Estimates, from a fitted model

# ML-estimated E_g [eV]; ML-estimated highest Raman-active frequency [cm⁻¹]; ML-estimated enthalpy of formation ΔH_f [eV/atom]; ML-estimated bulk modulus K [GPa]
BiSbSe2O, 0.69 427 -0.65 57
Rb2SnHgTe3.75S0.25, 1.1 236 -0.65 16
Y0.23Al0.77N, 4.4 808 -1.64 170
PtBaNa2Se4, 1.4 230 -1.14 32
Al0.88Ga0.12As0.559Sb0.441, 1.6 379 -0.42 66
CdBrCl, 5.0 222 -1.23 22
BiTi2RbO6, 3.3 810 -2.63 90
Ge0.9405Sb0.0495Ti0.02Te, 0.67 170 -0.20 36
GeAsS, 1.9 391 -0.29 24
GaAlLi2S4, 4.2 465 -1.36 50
ZnNb2Sr3O9, 3.8 823 -3.04 150
YAg3Se3, 1.1 202 -0.84 55
Ce0.46Ta0.54S2, 1.0 393 -1.61 67
TiRhSb, 1.4 234 -0.88 140
Li2CaV0.04Sn0.96S4, 2.8 413 -1.37 40
Ca0.99Sr0.01N, 0.9 1051 -0.84 65
NaCo0.03Ni0.97AsO4, 3.4 893 -1.67 76
Ag3Te1.6Si0.4Pt [I4_132], 0.67 326 -0.18 73
caesium silver antimony iodide (Cs2AgSbI6), 1.8 151 -0.93 18
Tl0.1Rb0.9DyS2 [R-3m], 3.4 271 -2.07 46
SiB2.85Ir0.15, 2.0 1006 -0.15 170
CdBaGeSe4, 2.6 297 -1.07 30
Cd4K10Ge4S17, 3.1 413 -1.09 25
HgK4I6, 3.2 153 -1.31 11
Sc2Mn0.4Co0.6Se4, 1.2 284 -1.50 69
Li2Nd6Ti4WO21, 3.5 818 -3.38 140
FeSb1.9As0.1Te, 0.29 244 -0.17 56
Na5Hf3Ag3S13Sb2, 1.8 353 -1.11 45
Al0.98Ga0.02Sb, 1.6 334 -0.26 57
Li0.61InAg0.39Se2, 1.8 320 -0.75 38
AuFe0.1Al0.9O2, 2.2 765 -2.00 200
TbSb2S4, 1.3 325 -0.98 42